Estimates for ideal, clean interfaces

Calculations on hexagonal Ti2InN(0001) on monoclinic Ga4GeO8(001) with ML-estimated r²SCAN+rVV10 (remark: this method failed a lab check: work of separation) yield a work of separation of 4.4 J/m². With ML-estimated r²SCAN+rVV10, we obtain for OsO2(110) with a RuAl(110) overlayer (remark: this method has passed no lab check, and failed one on pairs that react) a work of separation of 2.8 J/m². With ML-estimated r²SCAN+rVV10, we obtain for SrMoO4(112) with a Tl(0001) overlayer (remark: this method failed a lab check: a work of adhesion's change between two substrates) a work of separation of 0.5 J/m². With ML-estimated r²SCAN+rVV10, we obtain for trigonal Ta2C(01-11) on hexagonal NbN(10-12) a work of separation of 3.7 J/m². Calculations on hexagonal Hf5Si3(0001) on rhombohedral KYS2(0001) with ML-estimated r²SCAN+rVV10 (remark: this method failed a lab check: work of separation) yield a work of separation of 1 J/m². Calculations on MAX-phase Ti2AlN(0001) on hexagonal AuSn(0001) with ML-estimated r²SCAN+rVV10 yield a work of separation of 3.7 J/m². Calculations on cubic LaNi2(111) on cubic SrMnO3(111) with ML-estimated r²SCAN+rVV10 (remark: this method failed a lab check: work of separation) yield a work of separation of 3.5 J/m². With ML-estimated r²SCAN+rVV10, we obtain for Cmmm Ta5B6(010) on Cmmm Nb5B6(010) a work of separation of 6.4 J/m².